Machine-learning estimates, not calculations

With ML-estimated HSE06, we obtain for the Re_Be-Cu_i pair in wurtzite BeO (space group P63mc) (remark: shallow levels aren't counted) a -2/-4 charge-state transition energy above the VBM of 9.22 eV.

With ML-HSE06, we obtain for a vacancy left by a missing N atom next to a single Sr atom replacing Si in orthorhombic Si2N2O (remark: shallow levels aren't counted) a -1/-2 ionization level above the VBM of 5.14 eV.

With ML-HSE06, we obtain for Pd substituting for Si next to Pt substituting for Si in diamond cubic Si (remark: shallow levels aren't counted) a (+1/0) level measured from the valence band maximum of 0.27 eV.

With ML-estimated HSE06, we obtain for the B-on-Si substitution directly beside C at a site normally held by Si in β-Si3N4 (remark: shallow levels aren't counted) an energy of the -2/-3 transition above the valence band top of 4.65 eV.

With estimated HSE06, we obtain for the nearest-neighbour configuration of the C-on-Ga substitution and an interstitial Li atom in wurtzite GaN (remark: shallow levels aren't counted) a transition level above valence band (+1/0) of 2.9 eV.

Calculations on the P_C-Li_i pair in cubic diamond (C) with ML-estimated HSE06 (remark: shallow levels aren't counted) yield a location of ε(+2/0) above the valence band edge of 2.85 eV.

Calculations on Li replacing a Hf atom paired with a Sc atom occupying a Hf site in HfZrO4 (space group Pc) (an ordered alloy) with ML-HSE06 (remark: shallow levels aren't counted) yield a ε(+1/0) − E_V of 0.64 eV.

With estimated HSE06 hybrid DFT, we obtain for the complex formed by substitutional Si on the O site and vanadium at an interstitial site in monoclinic HfO$_2$ (remark: shallow levels aren't counted) a transition level above valence band (+1/0) of 3.48 eV.

Calculations on substitutional Sc on the Si sublattice next to a N atom at an interstitial site in 4H-SiC with ML-predicted HSE06 (remark: shallow levels aren't counted) yield a -1/-2 thermodynamic level (from VBM) of 2.47 eV.

With ML-predicted HSE06, we obtain for C on O's site next to interstitial Li in α-quartz SiO2 (remark: shallow levels aren't counted) a +3/+2 charge-state transition energy above the VBM of 1.06 eV.

With surrogate HSE06, we obtain for a Co interstitial next to an O interstitial in m-ZrO2 (remark: shallow levels aren't counted) a thermodynamic charge transition level (-2/-3) from the valence band of 5.1 eV.

With estimated HSE06, we obtain for Ti replacing a Cd atom beside a N_Te substitution in cubic CdTe (remark: shallow levels aren't counted) a E(0/-1) − E_VBM of 1.13 eV.